Surrogate-model predictions

Yb (111) (Fm-3m) on TiIr3 (100) (Pm-3m) by estimated r2SCAN+rVV10 => work of separation 3.3 J/m²
Fm-3m ZrB12(111) on F-43m AgI(111)B by estimated r2SCAN+rVV10 (remark: this method failed a lab check: work of separation) => work of separation 0.9 J/m²
Nb3Te4 (10-10) (P63/m) on Au (110) (Fm-3m) by estimated r2SCAN+rVV10 => work of separation 1.5 J/m²
MoSi2 (001) (I4/mmm) on La (111) (Fm-3m) by estimated r2SCAN+rVV10 => work of separation 3.4 J/m²